Machine-learning estimates, not calculations

Compound  Space group  Case  Method  Result
HfO2  Pca21  Be interstitial and substitutional N on the O site on neighbouring sites  ML-estimated HSE06  neutral binding energy 2.49 eV
4H-SiC  -  boron in place of one carbon atom next to indium at a silicon site  surrogate HSE06  complex binding energy with E_F at mid-gap -0.35 eV